Machine-learning estimates, not calculations

tetragonal strontium titanium oxide, defect pair of a F dopant on an O site and a Zn dopant on a Ti site; surrogate HSE06 hybrid DFT (remark: shallow levels aren't counted); (+/−) charge transition level above the VBM: 0.74 eV
alpha-quartz silicon dioxide, defect pair of a Be dopant on a Si site and a Ga dopant on a Si site; ML-estimated HSE06 hybrid DFT (remark: shallow levels aren't counted); (2−/3−) charge transition level above the VBM: 4.79 eV
CaF2 in Fm-3m, Zn on Ca's site next to interstitial F; surrogate HSE06 hybrid DFT (remark: shallow levels aren't counted); (−/3−) charge transition level above the VBM: 8.58 eV
wurtzite gallium(III) nitride, defect pair of Be in an interstitial position and a Ga self-interstitial; ML-estimated HSE06 hybrid DFT (remark: shallow levels aren't counted); (3+/2+) charge transition level above the VBM: 2.51 eV
wurtzite AlN in P63mc, Hf on Al's site next to interstitial Co; ML-predicted HSE06 hybrid DFT (remark: shallow levels aren't counted); (+/0) charge transition level above the VBM: 4.37 eV
α-aluminium oxide in R3̄c, defect pair of a Ge dopant on an Al site and Fe in an interstitial position; ML-estimated HSE06 hybrid DFT (remark: shallow levels aren't counted); (4+/3+) charge transition level above the VBM: 0.97 eV
anatase TiO2 in I41/amd, P on Ti's site next to interstitial Fe; estimated HSE06 hybrid DFT (remark: shallow levels aren't counted); (4+/3+) charge transition level above the VBM: 1.54 eV
monoclinic zirconium oxide, defect pair of a Cd dopant on a Zr site and a Lu dopant on a Zr site; ML-HSE06 hybrid DFT (remark: shallow levels aren't counted); (+/0) charge transition level above the VBM: 0.42 eV